Surrogate-model predictions for materials that may not exist (not simulated directly):

TiN (001) on tetragonal zirconia-type ZrO2 (001) by ML-r2SCAN+rVV10 (remark: this method failed a lab check) → work of separation W_sep 1.19 J/m^2
CsErO2 in P63/mmc, pair of Cs_Er and Er_Cs antisite defects, charge: 0 by ML-DFT (r2SCAN) → antisite pair formation energy (nearby sites) 4.58 eV